Crystal, Space group, Method, Predicted bandgap energy [eV]
Hf₃Ba₂S₈, I4₁22, ML-HSE06, 2.27
CsKBa₄O₅, P2/m, ML-HSE06, 2.70
Nb₃FeS₄, I-42m, ML-HSE06, 0.00
Ga₇AlO₁₂, P-1, ML-HSE06, 4.41